Estimates from a network trained on simulations for real and hypothetical materials

crystal	symmetry	theory	maximum longitudinal piezoelectric modulus e [C m⁻²]
MgGa2Te4	I-4	ML-r2SCAN+rVV10 and r2SCAN	0.09
CdCu2Si4Sn3Te2Se14	C2	ML-DFT-r2SCAN	0.22